Bi2Te2S [R-3m], F on Te's site, in the growth that favours it most by ML-r²SCAN+rVV10 with HSE06 band edges (remark: further charges may be stable) => formation energy with Fermi level in mid gap 0.72 eV